Machine-learning estimates, not calculations

When Ca on Zr's site next to Ti on Zr's site in HfZrO4 (Pc) (an ordered alloy) is calculated with ML-predicted HSE06, the binding energy with the Fermi level at the conduction band's bottom is -0.55 eV.
We ran ML-estimated HSE06 on the nearest-neighbour configuration of a single Ge atom replacing C and the Si vacancy in 4H-SiC (remark: shallow levels aren't counted) and found that its -1/-2 level, VBM-referenced is 2.34 eV.